non-crystalline Ta-Zr-Pb-O (cation ratio Ta:Zr:Pb = 50:35:15) by ML-r2SCAN with HSE06's shift (remark: a learned potential made the glass; this method failed a lab check) -> predicted Tauc gap 4.45 eV
Ca₂AgZr₃ (Pmm2) by ML-r2SCAN meta-GGA -> G 25.4 GPa
NaI(100)/hexagonal Si₃N₄(0001) interface by ML-r2SCAN+rVV10 with HSE06 band edges -> valence band offset (NaI relative to Si₃N₄) -0.72 eV
(0001) Zr₅Ti₃N₈ surface (R3̄m) by ML-r2SCAN meta-GGA -> surface formation energy 2.81 J/m^2
non-crystalline aluminum-antimony-selenium (24 at.% Al, 11 at.% Sb and 65 at.% Se) by ML-r2SCAN+D3 (remark: a learned potential made the glass) -> E_form -0.59 eV/atom
SrMgAsF (P4/nmm), O(As) center by ML-HSE06 hybrid DFT (remark: further charges may be stable) -> (+1/0) CTL above the VBM 2.12 eV
Au2SiS3 (Cmc21), interstitial Si by ML-r2SCAN with HSE06 band edges (remark: further charges may be stable) -> acceptor ionization energy (0/-1) 1.37 eV
La₃ScSe₆ (Pnnm) by ML-r2SCAN+rVV10 -> m_e* 0.55 mₑ
(001) Hf₂Zr₂N₃ surface (C2/m) by ML-r2SCAN meta-GGA -> hydrogen adsorption energy calculated with the r²SCAN functional -1.47 eV
(131) Ir₂Co₃Re₂ surface (C2/m) by ML-r2SCAN meta-GGA -> work function 5.16 eV
amorphous La72Sc15P9Y4 oxynitride with 50% N by ML-r2SCAN+rVV10 (remark: a learned potential made the glass) -> mass density ρ_m 5.71 g/cm³
Pd₂Zn₃F₈ (C2/m), Pd(Zn) center, under the most favorable growth conditions for the defect by ML-r2SCAN with HSE06 band edges (remark: further charges may be stable) -> formation energy ΔE_f with the Fermi level at the center of the bandgap 0.19 eV